Surrogate-model predictions.

When Si5Te6 (C2/m, no. 12) is calculated with ML-r2SCAN meta-GGA, the average acoustic velocity is 2.22 km s⁻¹.
When Au2Al2Sn (P63/mmc) is calculated with ML-r2SCAN meta-GGA, the average acoustic velocity is 2.17 km s⁻¹.